Rough figures, taken from calculations and perturbed at random.

Q: What is the approximate r2SCAN+rVV10 unrelaxed separation energy per unit area for the Mo(111)–WSSe monolayer (Se side down) interface? A: 0.70 J/m2.
For largely disordered AuTl on an a-ZrO2 substrate, with 4.5 O/nm² at the interface (remark: a learned potential made the glass), approximate DFT (r2SCAN) gives the unrelaxed interfacial separation energy per unit area as 2.3 J/m2.
Our approximate DFT (r2SCAN) estimate of the unrelaxed interfacial separation energy per unit area for Ta3Y on an a-HfO2 substrate (remark: a learned potential made the glass) is about 3.5 J/m2.
Q: What is the approximate DFT (r2SCAN) unrelaxed interfacial separation energy per unit area for crystalline NbTa on an a-Al2O3 substrate, with 7 O/nm² at the interface (remark: a learned potential made the glass)? A: about 1.52 J/m2.
Going by approximate DFT (r2SCAN), the unrelaxed interfacial separation energy per unit area for crystalline TiN on an a-HfO2 substrate, with 7 O/nm² at the interface (remark: a learned potential made the glass) should be about 4.78 J/m2.
In this work, the unrelaxed interfacial separation energy per unit area for largely disordered La3Pt on an a-ZrO2 substrate, with 2 O/nm² at the interface (remark: a learned potential made the glass) at the approximate DFT (r2SCAN) level is about 4.93 J/m2.
With the approximate DFT (r2SCAN) functional, the unrelaxed interfacial separation energy per unit area for Ta3Re on an a-Al2O3 substrate (remark: a learned potential made the glass) works out to about 2.9 J/m2.
According to approximate r2SCAN+rVV10, the unrelaxed separation energy per unit area for the Ti3C2Cl2–SnS2 monolayer interface equals about 0.37 J/m2.
The approximate DFT (r2SCAN) data give the unrelaxed interfacial separation energy per unit area for GaPt on an a-ZrO2 substrate (remark: a learned potential made the glass) as 1.30 J/m2.
With the approximate r2SCAN+rVV10 functional, the unrelaxed separation energy per unit area for the W(110)–WS2 monolayer interface works out to 1.79 J/m2.
Property: unrelaxed separation energy per unit area; system: the Al(100)–BiOBr monolayer interface; approximate r2SCAN+rVV10 value: 0.5 J/m2.
The entry for the NiSi2(111)–phosphorene monolayer interface (remark: the sheet didn't stay whole) records the approximate r2SCAN+rVV10 unrelaxed separation energy per unit area as about 1.3 J/m2.
In the approximate DFT (r2SCAN) description of crystalline Hf3Al on amorphous ZrO2 with 7 O/nm² between them (remark: a learned potential made the glass), the unrelaxed interfacial separation energy per unit area is 3.27 J/m2.
Using approximate DFT (r2SCAN), we find that the unrelaxed interfacial separation energy per unit area for CuTi on an a-HfO2 substrate (remark: a learned potential made the glass) is 2.97 J/m2.
This section concerns the Al(111)–ZrSe2 monolayer interface, whose unrelaxed separation energy per unit area in approximate r2SCAN+rVV10 is 0.73 J/m2.
